Values estimated by a neural network for possibly hypothetical materials (not simulated directly).

Crystal  Space group  System  Method  Remark  Acceptor level (0/1−) above Ev [eV]
orthorhombic barium fluoride  Pnma  oxygen on the fluorine site (O_{F})  ML-HSE06 hybrid DFT  further charges may be stable  4.29